1. K6In2OF [No. 225]: ML-r2SCAN+rVV10 cohesive energy 2.5 eV/atom
2. Sr4Al6O12Se [I-43m]: ML-r²SCAN birefringence 0.00
3. HgIn4Sb4S [No. 160]: ML-r2SCAN+rVV10 longitudinal sound speed 3.5 km/s
4. kieserite-type CoSeO4·H2O: ML-r2SCAN+U minimum lattice thermal conductivity 1.2 W/(m K)
5. N16H11ClOSe [No. 2]: ML-r2SCAN+rVV10 shifted to the HSE06 gap refractive index at long wavelengths 1.7
6. UAsP [No. 129]: ML-r²SCAN universal anisotropy index 0.3
7. Bi4Se3(0001) on an InF3(10-14) substrate: ML-r2SCAN+rVV10 shortest distance across 2.6 Å
8. LuAgNb2O7 [No. 119]: ML-r²SCAN gap slope with pressure -50 meV/GPa